# Surrogate-model predictions (not first-principles results)

Rb3Ga2AlO6 (space group I-4m2)
functional: ML-hybrid DFT (HSE06)
estimated E_gap: 4.86 eV

Mg4CuC5F30 (space group R-3)
functional: ML-hybrid DFT (HSE06)
estimated E_gap: 3.76 eV

Zr7Zn5SiIr (space group P3)
functional: ML-hybrid DFT (HSE06)
estimated E_gap: 0.00 eV

Mg4CdSe5 (space group P4/nmm)
functional: ML-hybrid DFT (HSE06)
estimated E_gap: 1.54 eV

Sr4PtBO3N (space group Imm2)
functional: ML-DD-r2SCANH
estimated E_gap: 1.62 eV

FrAg2I3 (space group P21)
functional: ML-DD-RSH-CAM with spin-orbit coupling
estimated E_gap: 4.11 eV

CdTi3S6 (space group R-3)
functional: ML-hybrid DFT (HSE06)
estimated E_gap: 0.00 eV

Ru2O2Sb5 (space group P-1)
functional: ML-hybrid DFT (HSE06)
estimated E_gap: 0.00 eV

TeSF4 (space group P21)
functional: ML-hybrid DFT (HSE06)
estimated E_gap: 4.39 eV

Eu2ZnO4 (space group I4/mmm)
functional: ML-hybrid DFT (HSE06)
estimated E_gap: 2.11 eV

Cs2CdZn5O7 (space group Pmn21)
functional: ML-hybrid DFT (HSE06)
estimated E_gap: 2.46 eV

PdVTe6 (space group P-1)
functional: ML-hybrid DFT (HSE06)
estimated E_gap: 0.00 eV

FeCoN6 (space group C2/m)
functional: ML-hybrid DFT (HSE06)
estimated E_gap: 0.53 eV

Cu2OsCl6 (space group R-3)
functional: ML-hybrid DFT (HSE06)
estimated E_gap: 0.92 eV

BaMn2Sb2 (space group I4/mmm)
functional: ML-hybrid DFT (HSE06)
estimated E_gap: 0.75 eV

Rb2La2PuS6 (space group C2/m)
functional: ML-hybrid DFT (HSE06)
estimated E_gap: 2.10 eV